Estimated by a model fitted to DFT

baddeleyite-type HfO<sub>2</sub>, phosphorus-for-hafnium substitution paired with cobalt in an interstitial position by surrogate DFT-HSE06 -> pair binding energy for neutral pair from neutral constituents (isolated defects minus complex) 1.82 eV